Estimates for ideal, clean interfaces

Q: What does estimated r2SCAN+rVV10 give for a Ga(111) (Cmce)/LiPd(0001) (P-6m2) junction?
A: The work of separation is 2.64 J/m².

Task: estimate the estimated r2SCAN+rVV10 result for a Bi(01-15) (R-3m)/SrNb4O6(001) (P4/mmm) junction.
Answer: work of separation 0.79 J/m²

Q: What does estimated r2SCAN+rVV10 give for a Li2O(111) (Fm-3m)/NiTiO3(0001) (R-3) junction?
A: The work of separation is 1.68 J/m².

Task: estimate the estimated r2SCAN+rVV10 result for a Rh2P(100) (Fm-3m)/ZnGa2Se4(100) (I-4) junction (remark: this method failed a lab check: work of separation).
Answer: work of separation 2.19 J/m²

Task: estimate the estimated r2SCAN+rVV10 result for a Ba3SiO5(112) (I4/mcm)/Ar(110) (Fm-3m) junction.
Answer: work of separation 0.16 J/m²

Q: What does estimated r2SCAN+rVV10 give for a Ge2ON2(100) (Cmc2_1)/CaZn2P2(10-11) (P-3m1) junction?
A: The work of separation is 1.59 J/m².

Q: What does estimated r2SCAN+rVV10 give for Rh(001) on Ta3N5(110) (remark: this method failed its lab check)?
A: The work of separation is 2.48 J/m².

Q: What does estimated r2SCAN+rVV10 give for a NbTe2(10-1) (C2/m)/LaN(100) (Fm-3m) junction (remark: this method failed a lab check: work of separation)?
A: The work of separation is 0.61 J/m².

Q: What does estimated r2SCAN+rVV10 give for an AgSbF6(100) (Ia-3)/Sr4As2O(001) (I4/mmm) junction?
A: The work of separation is 1.55 J/m².

Q: What does estimated r2SCAN+rVV10 give for a Ca4As2O(001) (I4/mmm)/Ca4Sb2O(001) (I4/mmm) junction?
A: The work of separation is 1.26 J/m².

Q: What does estimated r2SCAN+rVV10 give for a Co(0001) (P6_3/mmc)/Nb3S4(11-20) (P6_3/m) junction?
A: The work of separation is 1.94 J/m².

Q: What does estimated r2SCAN+rVV10 give for a SrHg(110) (Pm-3m)/Sr2NBr(10-14) (R-3m) junction (remark: this method failed a lab check: work of separation)?
A: The work of separation is 0.64 J/m².

Task: estimate the estimated r2SCAN+rVV10 result for a Fe(100) (Im-3m)/Ca4Sb2O(001) (I4/mmm) junction (remark: this method failed a lab check: work of separation).
Answer: work of separation 1.12 J/m²

Q: What does estimated r2SCAN+rVV10 give for a Bi(0001) (R-3m)/Pd3Te2(021) (Cmcm) junction?
A: The work of separation is 1.05 J/m².

Task: estimate the estimated r2SCAN+rVV10 result for I4/mmm VNi3(001) on P42/mnm SnO2(100) (remark: this method failed a lab check: work of separation).
Answer: work of separation 3.94 J/m²

Task: estimate the estimated r2SCAN+rVV10 result for a ThN(100) (Fm-3m)/PbS(100) (Fm-3m) junction (remark: this method failed a lab check: work of separation).
Answer: work of separation 1.38 J/m²

Task: estimate the estimated r2SCAN+rVV10 result for a Na2Se(111) (Fm-3m)/Si2N2O(100) (Cmc2_1) junction.
Answer: work of separation 0.85 J/m²

Q: What does estimated r2SCAN+rVV10 give for Cmmm Nb5B6(010) on P21/c TaON(11-1) (remark: this method failed a lab check: work of separation)?
A: The work of separation is 3.3 J/m².

Task: estimate the estimated r2SCAN+rVV10 result for a Pd(100) (Fm-3m)/Co2Si(101) (Pnma) junction.
Answer: work of separation 4.29 J/m²

Q: What does estimated r2SCAN+rVV10 give for a Ni3Ge(100) (Pm-3m)/TiSi(210) (Pnma) junction?
A: The work of separation is 4.92 J/m².

Task: estimate the estimated r2SCAN+rVV10 result for a HfRu(100) (Pm-3m)/LaBi(100) (Fm-3m) junction.
Answer: work of separation 3.03 J/m²

Task: estimate the estimated r2SCAN+rVV10 result for a Rh(110) (Fm-3m)/GaP(110) (F-43m) junction (remark: this method failed a lab check: work of separation).
Answer: work of separation 3.38 J/m²

Q: What does estimated r2SCAN+rVV10 give for a La(111) (Fm-3m)/HfMo2(111) (Fd-3m) junction?
A: The work of separation is 3.45 J/m².

Task: estimate the estimated r2SCAN+rVV10 result for P4132 Ta3Al2C(100) on Fm-3m NbN(100).
Answer: work of separation 3.68 J/m²

Task: estimate the estimated r2SCAN+rVV10 result for Sr(111) on La-terminated La2SiO5(010) (remark: this method failed a lab check: a work of adhesion's change between two substrates).
Answer: work of separation 0.76 J/m²

Task: estimate the estimated r2SCAN+rVV10 result for a RbSmSe2(10-14) (R-3m)/PtS(110) (P4_2/mmc) junction.
Answer: work of separation 0.77 J/m²

Q: What does estimated r2SCAN+rVV10 give for a WC(10-11) (P-6m2)/Ag(111) (Fm-3m) junction?
A: The work of separation is 2.73 J/m².

Q: What does estimated r2SCAN+rVV10 give for a CaPtO3(110) (Cmcm)/AlN(11-20) (P6_3mc) junction?
A: The work of separation is 2.47 J/m².

Task: estimate the estimated r2SCAN+rVV10 result for an Al(110) (Fm-3m)/ZrSe2(0001) (P-3m1) junction (remark: this method failed a lab check: work of separation).
Answer: work of separation 0.68 J/m²

Task: estimate the estimated r2SCAN+rVV10 result for P63/mmc Zn(0001) on Pnma BaCl2(001) (remark: this method failed a lab check: work of separation).
Answer: work of separation 0.39 J/m²

Q: What does estimated r2SCAN+rVV10 give for a ZrS(001) (P4/nmm)/InF3(10-14) (R-3c) junction (remark: this method failed a lab check: work of separation)?
A: The work of separation is 1.46 J/m².

Q: What does estimated r2SCAN+rVV10 give for R-3 MgTiO3(01-12) on R-3c IrF3(01-12)?
A: The work of separation is 2.2 J/m².